Machine-learned estimates follow: all values approximate what the named method would give, and none is a calculation or measurement. Some random noise has been added.

Within the ML-HSE06 approximation, the neutral complex binding energy for one vanadium atom in an interstitial position adjacent to one Mo atom in an interstitial position in Si (Fd-3m) takes the value 1.1 eV.
Estimated bulk-to-interface transfer energy (dopant energy at the best interface site minus that in the semiconductor) for Na on Si(110) with an interstitial Pt atom at the interface (remark: an idealized interface) (ML-r2SCAN): -1.8 eV.
ML-HSE06 binding energy for the 1NN complex of Bi at a site normally held by Hf with substitutional Br on the O site in HfO2 (Pca21) (remark: all defects neutral): 1.40 eV.
Here the relaxed separation work (lower of the values for leaving the impurity on the film or on the substrate) for Pt(111)/La2O3(0001) (A-type sesquioxide structure) with 5.3 atoms of Cl per square nanometre between film and substrate (remark: this method failed a lab check: a work of adhesion's change between two substrates) is given by ML-r2SCAN+rVV10 as 0.75 J/m².
In ML-r2SCAN, the best-site segregation energy associated with a substitutional Ga atom sitting between the Eu film and the Ge(001) surface (remark: an idealized interface) is -0.97 eV.
The interface segregation energy (referenced to the dopant inside the semiconductor, negative if the best interface site attracts it) that ML-r2SCAN assigns to As on a host lattice site at the interface of Si(001) with an overlayer of amorphous HfO2 (remark: an idealized interface; a learned potential made the glass) is -0.8 eV.
